ML estimates for possibly hypothetical materials (not simulated directly):

Formula	Functional	Remark	Formation energy [eV atom⁻¹]
amorphous Sr28Al27Sn24Si21 oxide	ML-r²SCAN+rVV10	a learned potential made the glass	-2.80
non-crystalline Sn0.78Ge0.15Zn0.07O1.93	ML-r²SCAN+rVV10	a learned potential made the glass	-1.71
amorphous Fe32Co26P27Al15	ML-DFT (r2SCAN)	a learned potential made the glass	-0.24
amorphous Ag81Ba10Ni6Bi3 oxide	ML-r²SCAN+rVV10	a learned potential made the glass	-0.72